Surrogate-model predictions

P4/mmm CoPt(001) on P4/nmm BaZrN2(001)
functional: estimated r²SCAN+rVV10
remark: this method failed a lab check: work of separation
ideal work of separation: 1.2 J m-2

interface between Co(0001) and NbN(001)
functional: estimated r²SCAN+rVV10
remark: this method has passed no lab check, and failed one on pairs that react
ideal work of separation: 3.1 J m-2

I-42d CuInS2(101)/I-42m Cu2ZnGeSe4(101)
functional: estimated r²SCAN+rVV10
ideal work of separation: 1.6 J m-2

interface between CuAu(101) and TiC(110)
functional: estimated r²SCAN+rVV10
remark: this method has passed no lab check, and failed one on pairs that react
ideal work of separation: 3.1 J m-2

P6/mmm ZrB2(0001)/P63/mmc GaSe(0001)
functional: estimated r²SCAN+rVV10
remark: this method failed a lab check: work of separation
ideal work of separation: 1.7 J m-2

P42/mnm MoO2(100)/P213 PdGa(100)
functional: estimated r²SCAN+rVV10
ideal work of separation: 1 J m-2

Fm-3m SnF3(110)/R-3m RbNdSe2(10-14)
functional: estimated r²SCAN+rVV10
ideal work of separation: 0.6 J m-2

Pm-3m HoMg(100)/Pnma Ir3Si4(100)
functional: estimated r²SCAN+rVV10
ideal work of separation: 3.9 J m-2